Surrogate-model predictions

ML-r2SCAN+rVV10 predicts that I4/mcm Ni2B(110) on F-43m InP(111)A (remark: this method failed a lab check: work of separation) has an ideal work of separation (W_sep) of 2.86 J/m².

ML-r2SCAN+rVV10 gives t-HfO2(001) covered by NbC(100) (remark: this method failed a lab check: work of separation) an ideal work of separation (W_sep) of 1.57 J/m².

ML-r2SCAN+rVV10 predicts that Pn-3m Ag2O(110) on Fm-3m Rb2PtCl6(110) has an ideal work of separation (W_sep) of 0.59 J/m².

ML-r2SCAN+rVV10 predicts that Ba3P4(010) covered by HfTe2(0001) (remark: this method failed a lab check: work of separation) has an ideal work of separation (W_sep) of 0.5 J/m².

ML-r2SCAN+rVV10 predicts that SrGeO3(11-1) covered by K(100) (remark: this method failed a lab check: work of separation) has an ideal work of separation (W_sep) of 0.51 J/m².

ML-r2SCAN+rVV10 predicts that V2C(010) covered by PtSi(101) has an ideal work of separation (W_sep) of 3.81 J/m².

ML-r2SCAN+rVV10 predicts that Ca3WO6(10-1) covered by ThNiSn(110) has an ideal work of separation (W_sep) of 1.58 J/m².

ML-r2SCAN+rVV10 gives a film of CoAl(110) on rutile-structured GeO2(110) (remark: this method failed a lab check: a work of adhesion's change between two substrates) a separation work of 1.75 J/m².

ML-r2SCAN+rVV10 predicts that P21/c Pb2O3(100) on Pnma CaH2(011) has an ideal work of separation (W_sep) of 1.23 J/m².

ML-r2SCAN+rVV10 gives TiN(100) covered by HoAs(100) an ideal work of separation (W_sep) of 1.26 J/m².

ML-r2SCAN+rVV10 predicts that I4/mcm Mo5Si3(101) on Cmcm NbB(010) has an ideal work of separation (W_sep) of 5.44 J/m².

ML-r2SCAN+rVV10 predicts that CoPt(001) covered by MoN(11-20) has an ideal work of separation (W_sep) of 4.04 J/m².

ML-r2SCAN+rVV10 gives RbLaO2(0001) covered by In(101) (remark: this method failed a lab check: work of separation) an ideal work of separation (W_sep) of 0.29 J/m².

ML-r2SCAN+rVV10 gives Sr(0001) covered by MnGa(001) an ideal work of separation (W_sep) of 1.96 J/m².

ML-r2SCAN+rVV10 gives Si2CN4(100) covered by CaO2(001) an ideal work of separation (W_sep) of 1.34 J/m².

ML-r2SCAN+rVV10 gives NiMnSb(100) covered by ZrRu(100) an ideal work of separation (W_sep) of 3.89 J/m².